Machine-learning estimates, not calculations

At the ML-estimated r²SCAN+rVV10 level, P63/mmc Ti(10-10) on Fddd TiGe2(111) shows a work of separation of 3.65 J/m².
According to ML-estimated r²SCAN+rVV10, cubic RuAl(110) deposited on chalcopyrite CuInTe2(110) (remark: this method failed a lab check: work of separation) has a work of separation of 2.01 J/m².